Surrogate-model predictions

{"formula": "α-Al2O3", "case": "complex of Ca at an Al site and an extra, interstitial Cl atom", "xc": "surrogate HSE06", "energy gain upon Ca_Al(-1) + Cl_i(-1) → Ca_Al–Cl_i(-2) [eV]": 0.3}
{"formula": "hexagonal BN", "case": "one Ca atom in place of a host B atom with the Al-on-B substitution as its nearest neighbour", "xc": "ML-predicted HSE06", "binding energy of the pair in charge state +1 [eV]": 0.99}
{"formula": "wurtzite ZnO", "case": "Ga_Zn-Cl_i complex", "xc": "ML-predicted HSE06", "complex binding energy with E_F at the valence band's top [eV]": -0.65}
{"formula": "β-Ga2O3", "case": "Na_Ga-V_O pair", "xc": "surrogate HSE06", "binding energy (positive if they attract) (Na_Ga(0) + v_O(+2) → Na_Ga–v_O(+2)) [eV]": 1.23}
{"formula": "rhombohedral LaAlO3", "case": "Mg-on-Al substitution and Sc occupying one La site on neighbouring sites", "xc": "ML-estimated HSE06", "charge-neutral pair binding energy [eV]": 0.38}
{"formula": "4H-SiC", "sg": "P63mc", "case": "O atom occupying a C site next to S substituting for Si", "xc": "surrogate HSE06", "complex binding energy with E_F at the conduction band's bottom [eV]": 2.4}
{"formula": "HfZrO4", "sg": "Pc", "case": "Mg on Hf's site next to interstitial Fe, an ordered alloy", "xc": "ML-predicted HSE06", "complex binding energy for total charge +2 [eV]": 2.25}
{"formula": "α-quartz SiO2", "case": "1NN complex of one Hf atom in place of a host Si atom with substitutional B on the Si site", "xc": "estimated HSE06", "binding energy evaluated at the conduction band's bottom [eV]": 0.3}